Machine-learning estimates, not calculations

| Formula | Symmetry | Case | Theory | Remark | Result |
|---|---|---|---|---|---|
| InGaZnO4 | P2/m | Be on In's site next to O on In's site, an ordered alloy | surrogate HSE06 | shallow levels aren't counted | transition level above valence band (+2/+1) 0.35 eV |
| alpha-Al2O3 | R-3c | Cl at an interstitial site adjacent to substitutional Cu on the Al site | ML-predicted HSE06 | shallow levels aren't counted | location of ε(-1/-2) above the valence band edge 4.4 eV |
| bixbyite In2O3 | Ia-3 | vacancy on the In sublattice paired with the Ca_In substitutional defect at nearest-neighbour distance | ML-predicted HSE06 | - | binding energy of the -1 complex 0.55 eV |
| α-quartz SiO2 | - | P on Si's site next to interstitial Na | ML-predicted HSE06 | shallow levels aren't counted | charge transition level (0/-2) below the conduction band minimum 0.28 eV |